Surrogate-model predictions

1. face-centered cubic Rh (111)/L12 NbRh3 (100) junction: ML-predicted r2SCAN+rVV10 ideal work of separation (W_sep) 5.48 J/m2
2. I4/mmm In(101) on Ibam V6Si5(110): ML-predicted r2SCAN+rVV10 ideal work of separation (W_sep) 1.99 J/m2
3. Pm-3m ScPt3(111) on I4/mcm Nb5Si3(101): ML-predicted r2SCAN+rVV10 ideal work of separation (W_sep) 4.11 J/m2
4. wurtzite-type ZnO (11−20)–Ta (110) interface: ML-predicted r2SCAN+rVV10 (remark: this method failed a lab check: a work of adhesion's change between two substrates) separation work 2.96 J/m2
5. α-Al (111)/C49 HfGe2 (010) junction: ML-predicted r2SCAN+rVV10 ideal work of separation (W_sep) 2.17 J/m2
6. hexagonal NiAs (10-11)/orthorhombic Pt2Ge3 (100) junction: ML-predicted r2SCAN+rVV10 ideal work of separation (W_sep) 2.3 J/m2
7. α-Al (100)/tetragonal MoSi2 (101) junction: ML-predicted r2SCAN+rVV10 ideal work of separation (W_sep) 2.51 J/m2
8. hexagonal WN (10-12)/TaN (10-10) (P-6m2) junction: ML-predicted r2SCAN+rVV10 ideal work of separation (W_sep) 3.7 J/m2
9. hexagonal Zr (10-11)/orthorhombic Cu2SnTe3 (010) junction: ML-predicted r2SCAN+rVV10 ideal work of separation (W_sep) 2.39 J/m2
10. hexagonal YCuO2 (11-22)/cubic PbS (100) junction: ML-predicted r2SCAN+rVV10 ideal work of separation (W_sep) 0.84 J/m2
11. C2/c CaAl4O7(100) on P21/c La2Si2O7(001): ML-predicted r2SCAN+rVV10 ideal work of separation (W_sep) 1.66 J/m2
12. orthorhombic RuB2 (001)/face-centered cubic Ag (100) junction: ML-predicted r2SCAN+rVV10 ideal work of separation (W_sep) 2.63 J/m2